Estimated by a model fitted to DFT

Task: estimate the estimated r²SCAN+rVV10 result for MnSb(10-10) grown on SiO<sub>2</sub>(100) (P4<sub>1</sub>2<sub>1</sub>2) (remark: this method failed a lab check: work of separation).
Answer: work of separation 1.54 J/m²

Task: estimate the estimated r²SCAN+rVV10 result for TiGa<sub>3</sub>(001) grown on GeSe(100) (remark: this method failed a lab check: work of separation).
Answer: work of separation 1.23 J/m²

Q: What does estimated r²SCAN+rVV10 give for Ir<sub>3</sub>Si(001) grown on NiSi(001)?
A: The work of separation is 4.6 J/m².

Task: estimate the estimated r²SCAN+rVV10 result for YPt<sub>2</sub>(111) grown on KH(100) (remark: this method failed a lab check: work of separation).
Answer: work of separation 1.03 J/m²

Q: What does estimated r²SCAN+rVV10 give for P212121 KAs(010) on P3221 CaIr2P2(0001)?
A: The work of separation is 0.88 J/m².

Q: What does estimated r²SCAN+rVV10 give for Im-3m Fe(110) on I-42d ZnCN2(110) (remark: this method failed a lab check: work of separation)?
A: The work of separation is 1.2 J/m².

Task: estimate the estimated r²SCAN+rVV10 result for Nb<sub>3</sub>Si<sub>2</sub>(110) grown on TiH<sub>2</sub>(101).
Answer: work of separation 2.79 J/m²

Task: estimate the estimated r²SCAN+rVV10 result for Fm-3m LaH2(111) on Fm-3m Al(100).
Answer: work of separation 1.55 J/m²

Task: estimate the estimated r²SCAN+rVV10 result for TiGa<sub>3</sub>(101) grown on SrV<sub>2</sub>O<sub>6</sub>(100) (remark: this method failed a lab check: work of separation).
Answer: work of separation 1.04 J/m²

Q: What does estimated r²SCAN+rVV10 give for Pbam Ti9Se2(010) on Pm-3m ScRh3(100)?
A: The work of separation is 4.01 J/m².

Q: What does estimated r²SCAN+rVV10 give for NbAs(001) grown on PrCd(100)?
A: The work of separation is 3.09 J/m².

Task: estimate the estimated r²SCAN+rVV10 result for Ag<sub>2</sub>F(10-10) grown on YSF(0001) (remark: this method failed a lab check: work of separation).
Answer: work of separation 0.78 J/m²